# Values estimated by a neural network (not first-principles results)

ML-r²SCAN with hybrid band edges predicts that 1L WS2 with an amorphous Ta2O5 overlayer (remark: a learned potential made the glass; this method failed a lab check) has a conduction band offset of Ta2O5 with respect to WS2 of 0.6 eV.